A fitted model's guesses for possibly hypothetical materials (not first-principles results):

With ML-r2SCAN+rVV10, we obtain for glassy ZnInGaOx (Zn:In:Ga = 45:30:25) (remark: a learned potential made the glass) a density of 5.93 g/cm³.
With ML-r2SCAN+rVV10, we obtain for glassy yttrium aluminum hafnium oxynitride (Al/(Y+Al+Hf) = 0.4, Hf/(Y+Al+Hf) = 0.18, N/(N+O) = 0.24) (remark: a learned potential made the glass) a density of 5.38 g/cm³.
With ML-r2SCAN+rVV10, we obtain for glassy Sn₀.₂₉Ge₀.₂₇Zn₀.₂₅Mg₀.₁₉O₁.₅₆ (remark: a learned potential made the glass) a density of 5.27 g/cm³.
With ML-r2SCAN+rVV10, we obtain for amorphous In46Al32Ta22 oxide (remark: a learned potential made the glass) a density of 6.31 g/cm³.
With ML-r2SCAN+rVV10, we obtain for glassy La₀.₅₂Nb₀.₃₅Ti₀.₁₃O₁.₉₂ (remark: a learned potential made the glass) a density of 5.51 g/cm³.
With ML-r2SCAN+rVV10, we obtain for glassy Al₀.₆₉Sr₀.₂₂Hf₀.₀₉O₁.₄₃ (remark: a learned potential made the glass) a density of 4.06 g/cm³.
With ML-r2SCAN+rVV10, we obtain for glassy S₀.₆₅Sb₀.₂₃Ge₀.₁₂ (remark: a learned potential made the glass) a density of 3.44 g/cm³.
With ML-r2SCAN+rVV10, we obtain for glassy Te₀.₇₉In₀.₁₅Ge₀.₀₆ (remark: a learned potential made the glass) a density of 5.73 g/cm³.
With ML-r2SCAN+rVV10, we obtain for amorphous Ge49S21Se30 (remark: a learned potential made the glass) a density of 4.30 g/cm³.
Calculations on glassy N₀.₇₁Cu₀.₂₂Mo₀.₀₇ with ML-DFT (r2SCAN) (remark: a learned potential made the glass) yield a density of 4.60 g/cm³.
Calculations on amorphous Ti73Fe19Si8 with ML-DFT (r2SCAN) (remark: a learned potential made the glass) yield a density of 5.05 g/cm³.
With ML-r2SCAN+rVV10, we obtain for glassy Si₀.₅₅Al₀.₁₉Y₀.₁₄Ti₀.₁₂O₁.₈₄ (remark: a learned potential made the glass) a density of 3.00 g/cm³.
With ML-r2SCAN+rVV10, we obtain for glassy silicon zirconium niobium oxynitride (Zr/(Si+Zr+Nb) = 0.19, Nb/(Si+Zr+Nb) = 0.16, N/(N+O) = 0.05) (remark: a learned potential made the glass) a density of 3.16 g/cm³.
With ML-r2SCAN+rVV10, we obtain for amorphous B68Si18Ge14 oxide (remark: a learned potential made the glass) a density of 2.22 g/cm³.
Calculations on glassy Te₀.₆₆Zr₀.₂₈In₀.₀₆ with ML-r2SCAN+rVV10 (remark: a learned potential made the glass) yield a density of 5.63 g/cm³.
Calculations on amorphous Si63Al29La8 oxynitride with 28% N with ML-r2SCAN+rVV10 (remark: a learned potential made the glass) yield a density of 3.14 g/cm³.
Calculations on glassy Ti₀.₈₃Hf₀.₁₃Y₀.₀₄O₁.₉₈ with ML-r2SCAN+rVV10 (remark: a learned potential made the glass) yield a density of 4.81 g/cm³.
Calculations on amorphous Mg87Mo13 oxide with ML-r2SCAN+rVV10 (remark: a learned potential made the glass) yield a density of 3.66 g/cm³.
Calculations on glassy Ti₀.₈₅Bi₀.₁₅O₁.₉₃ with ML-r2SCAN+rVV10 (remark: a learned potential made the glass) yield a density of 4.88 g/cm³.
Calculations on amorphous C60P24Al16 oxide with ML-r2SCAN+rVV10 (remark: a learned potential made the glass) yield a density of 2.59 g/cm³.
Calculations on melt-quenched amorphous Zr₀.₇₈Ta₀.₁₂B₀.₁ with ML-DFT (r2SCAN) (remark: a learned potential made the glass) yield a density of 7.43 g/cm³.
Calculations on glassy Co₀.₄₆P₀.₂₄B₀.₁₈Cr₀.₁₂ with ML-DFT (r2SCAN) (remark: a learned potential made the glass) yield a density of 6.86 g/cm³.
Calculations on glassy Al₀.₆₈Ti₀.₂₈W₀.₀₄O₁.₇ with ML-r2SCAN+rVV10 (remark: a learned potential made the glass) yield a density of 3.67 g/cm³.
With ML-r2SCAN+rVV10, we obtain for amorphous La74Ti22Zr4 oxide (remark: a learned potential made the glass) a density of 5.83 g/cm³.